Values estimated by a neural network for materials that may not exist.

[ML-r2SCAN] tetragonal Zr4PtF (No. 97): C11 = 187 GPa
[ML-r2SCAN] tetragonal CaLaAl6PdPt4 (No. 99): C11 = 167 GPa
[ML-r²SCAN+rVV10] CuSc5S8 (F-43m): C11 = 112 GPa
[ML-r2SCAN] Cu2AuO (Pmmn): C11 = 180 GPa
[ML-r2SCAN] tetragonal TiZn9Ni7 (No. 129): C11 = 233 GPa
[ML-r2SCAN] Mo2VB2 (R-3m): C11 = 549 GPa
[ML-r2SCAN] trigonal SrYCu2Si2 (No. 164): C11 = 166 GPa
[ML-r2SCAN] tetragonal MgHgZn2Se4 (No. 121): C11 = 73 GPa